Surrogate-model predictions

{"formula": "AgMg(110) on Mo-ended Mo3Si(001) (A15 structure)", "xc": "ML-predicted r2SCAN+rVV10", "remark": "this method has passed no lab check, and failed one on pairs that react", "W_sep [J/m^2]": 2.3}
{"formula": "Fd-3m La2Hf2O7 (110)/I4/m Ba2CaWO6 (112) interface", "xc": "ML-predicted r2SCAN+rVV10", "W_sep [J/m^2]": 1}
{"formula": "Fm-3m ErSb (100)/Cmcm Pd3S (110) interface", "xc": "ML-predicted r2SCAN+rVV10", "W_sep [J/m^2]": 2.2}
{"formula": "film of Sr (001) on PtSi (210)", "xc": "ML-predicted r2SCAN+rVV10", "remark": "this method has passed no lab check, and failed one on pairs that react", "W_sep [J/m^2]": 2.2}